compound; symmetry; functional; optical absorption per unit volume of a small spherical particle in water between 700 and 1350 nm [μm²/μm³]
Cu3Ge3Rh6Si; P-1; ML-r2SCAN; 5.34
Ga5MgMn; P4/mmm; ML-r2SCAN; 2.89
BeCu7Ni6P6Ir4; P1; ML-r2SCAN; 5.00
ScPdAl; Pnma; ML-r2SCAN; 5.00
LaSiTi; I4/mmm; ML-r2SCAN; 5.16
Sr3BaIn2; P42/mmc; ML-r2SCAN; 7.56
Mg8Co4Ir3Pd9; Pccm; ML-r2SCAN; 4.13
SnZn3; C2; ML-r2SCAN; 2.17